Predictions of a model fitted to DFT for real and hypothetical materials (not first-principles results).

Q: What does ML-r²SCAN with HSE06 band edges give for strontium incorporated on the potassium sublattice (Sr_K) in tetragonal F2HK (I4/mcm) (remark: further charges may be stable)?
A: The transition level above valence band (+1/0) is 8.4 eV.

Q: What does ML-DFT-r2SCAN give for an orthorhombic Al2DyGdO6(010) slab (Pmn21)?
A: The surface energy is 1.7 J/m2.

Q: What does ML-r²SCAN+rVV10 with HSE06 band edges give for the Fm-3m Pt(100)/Pnma YCuS2(101) contact, lattice match 4 (remark: this method failed a lab check)?
A: The electron barrier is 1.4 eV.

Task: estimate the ML-r²SCAN+rVV10 with HSE06 band edges result for 1L Bi2Te3 in contact with Os(10-10) (remark: this method failed a lab check).
Answer: electron barrier -0.5 eV

Q: What does ML-r²SCAN+U+rVV10 give for rhombohedral Al4F17Sb2Ti (R3m)?
A: The energy of formation is -3.3 eV/atom.

Task: estimate the ML-r²SCAN+rVV10 result for a-(TiO2)0.717(Al2O3)0.156(GeO2)0.127 (remark: a learned potential made the glass).
Answer: Young's modulus 125 GPa

Q: What does ML-r²SCAN+rVV10 give for a-Si0.48Al0.42B0.1O0.696N0.696 (remark: a learned potential made the glass)?
A: The density is 2.9 g/cm³.

Q: What does ML-HSE06 + spin-orbit coupling give for the In0.375Ga0.625As–In0.8125Ga0.1875As0.6875P0.3125 heterointerface on GaAs(001) (remark: this method failed a lab check)?
A: The hole barrier from the first layer into the second is 0.0 eV.

Q: What does ML-r²SCAN+rVV10 give for monoclinic AuCeRbS4 (P21/m)?
A: The energy of formation is -1.3 eV/atom.

Task: estimate the ML-r²SCAN+rVV10 result for a P41212 TeO2(101)/R-3 La4Ti3O12(0001) stack (remark: this method failed a lab check).
Answer: work of separation 1.0 J/m²

Task: estimate the ML-RPBE result for a cubic AlIr3(111) slab (Pm-3m).
Answer: adsorption energy of O by RPBE 0.3 eV

Q: What does ML-DFT-HSE06 give for double perovskite CaO6ReSr2?
A: The estimated band gap is 1.1 eV.

Q: What does ML-r²SCAN with HSE06 band edges give for a film of Cr on Ge(001) (remark: this method failed a lab check)?
A: The electron barrier is 0.6 eV.

Q: What does ML-DFT-r2SCAN give for the (10-2) surface of Sr2Hf3Mg4O12 (P-1)?
A: The surface energy is 1.2 J/m2.

Task: estimate the ML-r²SCAN, quasi-harmonic to first order result for tetragonal C5LuMo3Re (P4/mmm).
Answer: mean linear thermal expansion at 300 K by r2SCAN 6 10⁻⁶/K

Task: estimate the ML-r²SCAN+rVV10 result for monoclinic Ac2Rb3Te6Y (C2/m).
Answer: energy of formation -1.7 eV/atom

Task: estimate the ML-DFT-r2SCAN result for NaGeB3O7 (Pna21).
Answer: hole mass 12 m_e

Task: estimate the ML-DFT-r2SCAN result for a neutral vacant calcium site (Va_Ca) in orthorhombic Ca2Ge3Pt4 (Cmce) (Ca-rich growth conditions).
Answer: defect formation energy 3.0 eV

Task: estimate the ML-r²SCAN+rVV10 result for a triclinic Cu2Ni3S4(102) slab (P-1).
Answer: surface energy 0.7 J/m2

Q: What does ML-r²SCAN+rVV10 give for Ag2GeTe2S (Cmc21) (remark: without LO-TO splitting)?
A: The top optical phonon is 327 cm-1.

Task: estimate the ML-HSEsol result for rhombohedral AuCaS3Ti (R3m).
Answer: energy of formation -1.4 eV/atom

Q: What does ML-r²SCAN+rVV10 give for a monoclinic Al3Cs4GaSb2Te5(013) slab (C2) (from the bulk band edges)?
A: The ionization energy is 4.2 eV.

Q: What does ML-GW (G0W0@r²SCAN) give for tetragonal AlAs4GaSiZn (I-4)?
A: The estimated band gap is 2.0 eV.

Q: What does ML-DFT-r2SCAN give for Cu3PS4 (I-42m)?
A: The electronic permittivity is 9.